Estimates, from a fitted model

Each compound, then its ML-estimated mean atomic volume [Å³]
In5As3Te3 = 30.9
Ca3Mn4TbO12 = 10.63
La3Y6NbTe3O13 = 17.38
Mn2AlO2 = 11.09
MgEu2Au2 = 26.3
Rb3DyAs4O10 = 18.32
cubic Ti4Ir2N (Fd-3m, No. 227) = 13.64
Cs2Sm4Ag6WSe12 = 26.5
ZnPtWO6 = 11.09
Cs0.08Rb1.92Te = 49.7
K0.812Rb0.348In1.18Sb0.66O4 = 15.02
Co3GaN = 10.37
KC(NO3)Br2 = 20.4
Ge2Ni9La6O22 = 12.21
Tl2PtO4N4 = 17.32
KGd2Ag3O5 = 17.30
rhombohedral TlHoS2 (R-3m, No. 166) = 25.6
N2FeSi = 10.37
Co0.9Ni0.1 = 11.19
V2CrO4 = 10.41
Ca3La4MoS12 = 23.3
CuAg2H6O4Se2F6 = 11.83
Fe2H12O3S7Br2 = 14.30
KCoH6C9Cl8 = 16.98